AgMg(110) on La-ended La2SiO5(010) (X1 oxyorthosilicate structure) / ML-r²SCAN+rVV10 (remark: this method failed a lab check) / interface separation energy 0.93 J m⁻²
Tl(0001) on ScB2(10−11) (aluminium diboride structure) / ML-r²SCAN+rVV10 (remark: this method failed a lab check) / interface separation energy 1.40 J m⁻²
Ag(001) deposited on WSi-ended W₅Si₃(110) (W5Si3 structure) / ML-r²SCAN+rVV10 (remark: this method failed a lab check) / interface separation energy 2.71 J m⁻²
Os(0001) on YOF(0001) (rhombohedral oxyfluoride structure) / ML-r²SCAN+rVV10 (remark: this method failed a lab check) / interface separation energy 0.56 J m⁻²
Cu(001) deposited on Ni₂B(112) (CuAl2 structure) / ML-r²SCAN+rVV10 (remark: this method failed a lab check) / interface separation energy 3.67 J m⁻²
Co(0001) deposited on CoSi(001) (FeSi structure) / ML-r²SCAN+rVV10 (remark: this method failed a lab check) / interface separation energy 3.87 J m⁻²
Tl(0001) deposited on SiC(110) (zinc blende structure) / ML-r²SCAN+rVV10 (remark: this method failed a lab check) / interface separation energy 1.34 J m⁻²
In(101) deposited on B-ended ReB₂(0001) (rhenium diboride structure) / ML-r²SCAN+rVV10 (remark: this method failed a lab check) / interface separation energy 1.14 J m⁻²